Machine-learned estimates follow: all values approximate what the named method would give, and none is a calculation or measurement. Some random noise has been added.

The ML-DFT-HSE06 value of the E_bind (neutral pair from neutral constituents, > 0 is attractive) for a substitutional B dopant neighboring a substitutional vanadium dopant in Si-I is 1.49 eV.
Our ML-DFT-HSE06 estimate of the Eb (energy released on pairing) for neutral pair from neutral constituents for Ge on Si's site next to interstitial Cr in diamond cubic Si (Fd-3m) is -0.1 eV.
Within ML-r2SCAN+rVV10, the relaxed work of separation for a film of Cd(0001) on B-terminated HfB₂(0001) with sulfur at 0.92 monolayer coverage at the interface (remark: this method has passed no lab check, and failed one on pairs that react) comes to 1.5 J/m².
Question: For the 1NN complex of chlorine occupying one S site with one bismuth atom in place of a host W atom in 1L WS₂, what is the pair binding energy (neutral charge states, negative if unbound) in ML-DFT-HSE06? Answer: 2.2 eV.
For the CuZn(110)/GaN(10-10) interface after the addition of 4.1 oxygen atoms per square nanometre (remark: not checked against measurements), we find the ML-DFT-r2SCAN relaxed interfacial work of separation to be 1.17 J/m².
